Approximate values from a learned model for possibly hypothetical materials (not first-principles results)

ML-r²SCAN run on As in Pd at 700 K finished: free energy of segregation to grain boundaries = -0.64 eV